None of the values below was calculated or measured; each is a machine-learned estimate of what the named method would yield. Some random noise has been added.

The surrogate DFT-r2SCAN number for the work of separation after relaxation of the calcium(001)/scandium diboride (10-11) boundary decorated with carbon at an areal density of 11.9 nm^-2 (remark: not checked against measurements) is 1.54 J m⁻².
The surrogate DFT-r2SCAN relaxed work of separation (impurity left on the energetically preferred surface) for chromium(110) on Ta-terminated tungsten carbide-structured tantalum nitride (0001) with 0.17 ML of oxygen where the two meet (remark: not checked against measurements) is 5.08 J m⁻².
Question: For a layer of Al3Sc(111) on a substrate of titanium monosilicide (001) with hydrogen at a dose of 7.1e14 cm^-2 sandwiched between them (remark: this method has passed no lab check, and failed one on pairs that react), what is the relaxed work of adhesion in surrogate r²SCAN+rVV10? Answer: about 1.89 J m⁻².
Method: surrogate r²SCAN+rVV10; property: interfacial work of separation (both surfaces relaxed, impurity retained by the one that binds it more strongly); structure: the molybdenum(110)/Hf-terminated strontium hafnate (101) interface after the addition of 0.89 ML of sulfur (remark: this method failed a lab check: a work of adhesion's change between two substrates); value: 0.8 J m⁻².
Going by surrogate DFT-r2SCAN, the relaxed separation energy per unit area for β-gallia-structured gallium oxide (100) covered first with 1.3e15 atoms/cm² of oxygen and then with iridium(001) (remark: not checked against measurements) should be 0.1 J m⁻².
